{"compound": "SiGe (110) [F-43m] with an Ar (100) [Fm-3m] overlayer", "method": "ML-r2SCAN+rVV10 with HSE06 band edges", "band offset VBM(film) − VBM(substrate) [eV]": -6.0}
{"compound": "ZrO2 (101) [P4_2/nmc] with a SiGe (110) [F-43m] overlayer", "method": "ML-r2SCAN+rVV10 with HSE06 band edges", "band offset VBM(film) − VBM(substrate) [eV]": 4.2}
{"compound": "Li3P (10-11) [P6_3/mmc] with a GaSb (110) [F-43m] overlayer", "method": "ML-r2SCAN+rVV10 with HSE06 band edges", "band offset VBM(film) − VBM(substrate) [eV]": 0.6}
{"compound": "Cu2CdGeSe4 (001) [I-42m] with a MgBr2 (0001) [P-3m1] overlayer", "method": "ML-r2SCAN+rVV10 with HSE06 band edges", "band offset VBM(film) − VBM(substrate) [eV]": -3.0}